| Crystal | Symmetry | System | Theory | Remark | Result |
|---|---|---|---|---|---|
| amorphous SiO2/HfO2 with an oxide layer of 75% Tb and 25% Nd | - | - | ML-DFT-r2SCAN | a learned potential made the glass; this method failed a lab check; the HfO2 is largely crystalline | threshold voltage shift ΔV$_{th}$ -0.461 V |
| Dy2Ni2Sn | P4/mbm | (101) surface | ML-DFT-r2SCAN | - | energy of adsorption of CO (r²SCAN meta-GGA) -2.18 eV |
| Sc$_{3}$NiO$_{6}$ | P2/m | - | ML-r2SCAN+U | - | modulus of rigidity 78 GPa |
| Be$_{27}$TeS$_{26}$ | F$\bar{4}$3m | - | ML-DFT-HSE06 | - | optical permittivity ε$_{opt}$ 4.93 |
| Fm-3m MgO(100) on P63mc ZnO(11-20) | - | - | ML-r2SCAN+rVV10 with HSE06 band edges | - | VBM of MgO relative to ZnO -0.34 eV |
| BiZn$_{2}$Cs$_{2}$Sb | Pc | - | ML-DFT-r2SCAN | - | heat of formation -0.42 eV atom⁻¹ |
| BiTlCs$_{2}$S$_{3}$ | P$\bar{1}$ | - | ML-r2SCAN+rVV10 | - | electron band mass 1.11 m_0 |
| melt-quenched amorphous lanthanum hafnium zirconium silicon oxide (Hf/(La+Hf+Zr+Si) = 0.33, Zr/(La+Hf+Zr+Si) = 0.17, Si/(La+Hf+Zr+Si) = 0.09) | - | - | ML-r2SCAN+rVV10 | a learned potential made the glass | E-modulus 104 GPa |
| a-Sc$_{0.6}$Sr$_{0.4}$O$_{0.79}$N$_{0.34}$/InGaAs$_{2}$ stack | - | - | ML-r2SCAN with hybrid band edges | a learned potential made the glass; this method failed a lab check | CBM of Sc$_{0.6}$Sr$_{0.4}$O$_{0.79}$N$_{0.34}$ relative to InGaAs$_{2}$ 2.06 eV |
| amorphous Ge51Se23Te26 | - | - | ML-r2SCAN+rVV10 | a learned potential made the glass | E-modulus 30.7 GPa |
| IrRhNbMg(110) surface | F$\bar{4}$3m | - | ML-DFT-r2SCAN | - | electron work function 4.39 eV |
| Ti$_{4}$Rh$_{2}$Ta$_{3}$ | I4/mmm | - | ML-r2SCAN, from the Fermi surface | - | mean intraband plasma frequency 3.85 eV |